Estimates for ideal, clean interfaces

| Compound | Functional | Remark | Interface separation energy [J/m²] |
|---|---|---|---|
| P6<sub>3</sub>/mmc NiSb(0001) on a P6<sub>3</sub>mc InN(0001)A substrate | ML-estimated r2SCAN+rVV10 | this method failed a lab check: work of separation | 2.37 |
| P63/mmc C(0001) on Pm-3m BaMoO3(111) | ML-estimated r2SCAN+rVV10 | - | 1.43 |
| P6<sub>3</sub>/mmc LiO(10-10) on a Cmcm CaPtO<sub>3</sub>(010) substrate | ML-estimated r2SCAN+rVV10 | - | 2.24 |
| Fd-3m ZnGa<sub>2</sub>O<sub>4</sub>(110) on a Cmc2<sub>1</sub> BaZnF<sub>4</sub>(010) substrate | ML-estimated r2SCAN+rVV10 | - | 0.84 |